Output of a DFT surrogate for possibly hypothetical materials (not calculations):

ML-r²SCAN+rVV10 run on Cs8Bi2S (space group #71) finished: m_h* = 1.48 m₀
ML-r²SCAN+U run on CrW(PO4)3 (space group #1) finished: m_h* = 11.9 m₀
ML-r2SCAN run on Sr3CaNb2O9 (space group P21/c) finished: m_h* = 7.7 m₀
ML-r2SCAN run on Na2UTiTe2O12 (space group #15) finished: m_h* = 5.6 m₀
ML-r2SCAN run on Ba3Al2TiTe8 (space group #164) finished: m_h* = 0.67 m₀
ML-r2SCAN run on KSrNb2O6F (space group #71) finished: m_h* = 2.64 m₀
ML-r2SCAN run on AgPdSbS3 (space group P212121) finished: m_h* = 1.40 m₀
ML-r2SCAN run on CaIn2Si3Te13 (space group #76) finished: m_h* = 2.03 m₀